Estimates for ideal, clean interfaces

According to ML-estimated r2SCAN+rVV10, a c-BN(111)B/hexagonal BaAgP(0001) junction has a work of separation of 1.38 J/m².
According to ML-estimated r2SCAN+rVV10, a MAX-phase Ti₂GaN(0001)/cubic RbCl(110) junction (remark: this method failed a lab check: work of separation) has a work of separation of 0.45 J/m².
At the ML-estimated r2SCAN+rVV10 level, Al-terminated Ti₂AlC(0001) (211 MAX structure) covered by Sr(001) (remark: this method has passed no lab check, and failed one on pairs that react) shows a work of separation of 1.24 J/m².
At the ML-estimated r2SCAN+rVV10 level, a B2 TiRe(110)/cubic LaMg₂(111) junction shows a work of separation of 2.92 J/m².
According to ML-estimated r2SCAN+rVV10, a monoclinic Li₃TaO₄(001)/tetragonal BaCu₂O₂(001) junction has a work of separation of 1.2 J/m².
According to ML-estimated r2SCAN+rVV10, a tetragonal GeO₂(110)/hexagonal SrAs(10-10) junction has a work of separation of 1.61 J/m².
According to ML-estimated r2SCAN+rVV10, a rhombohedral Ni₃S₂(10-11)/orthorhombic Cr₃C₂(100) junction has a work of separation of 3.26 J/m².
According to ML-estimated r2SCAN+rVV10, a hexagonal Ru(10-10)/D03 LaMg₃(110) junction has a work of separation of 3.57 J/m².
At the ML-estimated r2SCAN+rVV10 level, a L12 VIr₃(111)/C15 YPt₂(111) junction shows a work of separation of 4.32 J/m².
According to ML-estimated r2SCAN+rVV10, a cubic ThN(111)/orthorhombic CuTe(001) junction has a work of separation of 1.89 J/m².
According to ML-estimated r2SCAN+rVV10, a cubic YPt₃(100)/rhombohedral KLaO₂(10-14) junction (remark: this method failed a lab check: work of separation) has a work of separation of 1.11 J/m².
At the ML-estimated r2SCAN+rVV10 level, a cubic PdCu₃(100)/monoclinic YNbO₄(010) junction (remark: this method failed a lab check: work of separation) shows a work of separation of 1.01 J/m².
At the ML-estimated r2SCAN+rVV10 level, a tetragonal CoPt(001)/orthorhombic InS(100) junction (remark: this method failed a lab check: work of separation) shows a work of separation of 2.74 J/m².
According to ML-estimated r2SCAN+rVV10, Pm-3n Nb3Au(110) on Imm2 Cu2SnTe3(010) has a work of separation of 2.68 J/m².
At the ML-estimated r2SCAN+rVV10 level, a hexagonal Be(0001)/orthorhombic Ag₃PS₄(010) junction (remark: this method failed a lab check: work of separation) shows a work of separation of 0.88 J/m².
At the ML-estimated r2SCAN+rVV10 level, R-3c TeO3(01-12) on P63mc AlN(11-20) shows a work of separation of 3.29 J/m².